Surrogate-model predictions

| Compound | Space group | Case | Theory | Result |
|---|---|---|---|---|
| monoclinic zirconium oxide | - | In atom occupying a Zr lattice site next to a N atom occupying an O lattice site | ML-DFT-HSE06 | binding energy (positive if they attract) (Fermi level at the host's own trapped hole's level) 1.26 eV |
| HfO2 | Pca21 | Lu on Hf's site next to a vacancy of Hf | ML-predicted DFT-HSE06 | binding energy (positive if they attract) (between neutral defects) 0.83 eV |
| zinc-blende gallium(III) arsenide | - | Ta atom occupying a Ga lattice site next to a Li interstitial | surrogate DFT-HSE06 | binding energy (positive if they attract) (Fermi level at mid-gap) -0.09 eV |
| diamond cubic Si | Fd-3m | Sb on Si's site next to interstitial Co | ML-estimated DFT-HSE06 | binding energy (positive if they attract) (between neutral defects) 0.06 eV |
| α-quartz silicon dioxide | P3_221 | B atom occupying a Si lattice site next to a Be atom occupying a Si lattice site | ML-estimated DFT-HSE06 | binding energy (positive if they attract) (between neutral defects) 1.76 eV |
| wurtzite gallium(III) nitride | P6_3mc | La atom occupying a Ga lattice site next to a Li atom occupying a Ga lattice site | ML-predicted DFT-HSE06 | binding energy (positive if they attract) (Fermi level at mid-gap) 0.28 eV |
| diamond-cubic germanium | Fd-3m | substitutional Te impurity next to a substitutional Zn impurity | ML-predicted DFT-HSE06 | binding energy (positive if they attract) (Fermi level at the valence band's top) 1.45 eV |
| tetragonal strontium titanium oxide | I4/mcm | C atom occupying an O lattice site next to a Sb atom occupying a Sr lattice site | ML-predicted DFT-HSE06 | binding energy (positive if they attract) (between neutral defects) 1.76 eV |
| rutile stannic oxide | - | Sr atom occupying a Sn lattice site next to a Zn atom occupying a Sn lattice site | estimated DFT-HSE06 | binding energy (positive if they attract) (Sr_Sn(0) + Zn_Sn(0) → Sr_Sn–Zn_Sn(0)) 1.68 eV |
| c-boron nitride | - | Ba atom occupying a B lattice site next to a Cl atom occupying a N lattice site | estimated DFT-HSE06 | binding energy (positive if they attract) (Ba_B(-1) + Cl_N(0) → Ba_B–Cl_N(-1)) 1.47 eV |
| fluorite cerium(IV) oxide | - | C atom occupying an O lattice site next to a Ga atom occupying a Ce lattice site | surrogate DFT-HSE06 | binding energy (positive if they attract) (C_O(+2) + Ga_Ce(-1) → C_O–Ga_Ce(+1)) 2.37 eV |
| 4H-silicon carbide | - | Al atom occupying a Si lattice site next to a Lu atom occupying a C lattice site | surrogate DFT-HSE06 | binding energy (positive if they attract) (Al_Si(-1) + Lu_C(+2) → Al_Si–Lu_C(+1)) 1.5 eV |
| tungstenite (tungsten disulphide) | P6_3/mmc | N atom occupying a S lattice site next to a Se atom occupying a S lattice site | ML-predicted DFT-HSE06 | binding energy (positive if they attract) (between neutral defects) -0.02 eV |
| hexagonal lanthanum(III) oxide | P-3m1 | K atom occupying a La lattice site next to a Si atom occupying an O lattice site | ML-predicted DFT-HSE06 | binding energy (positive if they attract) (K_La(-2) + Si_O(0) → K_La–Si_O(-2)) 0.47 eV |
| diamond (carbon) | - | substitutional Al impurity next to a Fe interstitial | surrogate DFT-HSE06 | binding energy (positive if they attract) (Al_C(0) + Fe_i(+1) → Al_C–Fe_i(+1)) 2.91 eV |
| wurtzite aluminum nitride | P6_3mc | Ag atom occupying an Al lattice site next to a B atom occupying an Al lattice site | ML-predicted DFT-HSE06 | binding energy (positive if they attract) (between neutral defects) 0.64 eV |
| beta-gallia | C2/m | Ge atom occupying a Ga lattice site next to a Mn interstitial | ML-DFT-HSE06 | binding energy (positive if they attract) (Fermi level at mid-gap) -0.85 eV |
| α-aluminium oxide | - | Ge atom occupying an Al lattice site next to a Ni interstitial | ML-estimated DFT-HSE06 | binding energy (positive if they attract) (between neutral defects) 1.04 eV |
| zinc-blende Si0.5Ge0.5 | F-43m | Cr interstitial next to a Ni interstitial, an ordered alloy | surrogate DFT-HSE06 | binding energy (positive if they attract) (between neutral defects) 0.42 eV |
| quartz-type germanium oxide | - | Zn atom occupying a Ge lattice site next to interstitial Ge | ML-estimated DFT-HSE06 | binding energy (positive if they attract) (Zn_Ge(-2) + Ge_i(0) → Zn_Ge–Ge_i(-2)) 1.11 eV |
| wurtzite zinc(II) oxide | P6_3mc | Ga atom occupying a Zn lattice site next to a Ti atom occupying a Zn lattice site | ML-DFT-HSE06 | binding energy (positive if they attract) (between neutral defects) -0.51 eV |
| 2H-molybdenum(IV) sulfide | P6_3/mmc | C atom occupying a S lattice site next to a Ca atom occupying a Mo lattice site | ML-DFT-HSE06 | binding energy (positive if they attract) (C_S(0) + Ca_Mo(0) → C_S–Ca_Mo(0)) 1.43 eV |
| cubic dicopper oxide | Pn-3m | C atom occupying an O lattice site next to a C atom occupying an O lattice site | ML-DFT-HSE06 | binding energy (positive if they attract) (C_O(0) + C_O(0) + 2 h⁺ → C_O–C_O(+2)) 1.69 eV |
| rhombohedral LaAlO3 | R-3c | Y on Al's site next to a vacancy of O | surrogate DFT-HSE06 | binding energy (positive if they attract) (Y_Al(0) + v_O(+2) → Y_Al–v_O(+2)) 0.46 eV |